Estimated by a model fitted to DFT

compound  space group  case  method  binding energy (positive if they attract) (between neutral defects) [eV]
cubic InP  F-43m  As–Ag defect pair (As_In–Ag_In)  ML-estimated HSE  1.98